Ba$_2$CuSO$_6$ (I4/mmm, #139) by ML-DFT-r2SCAN -> effective mass of holes 2.1 m_e